{"compound": "WPd2F8", "space_group": "P-1", "method": "ML-r2SCAN+U+rVV10", "remark": "without LO-TO splitting", "highest-frequency Γ mode without LO–TO splitting [cm^-1]": 673}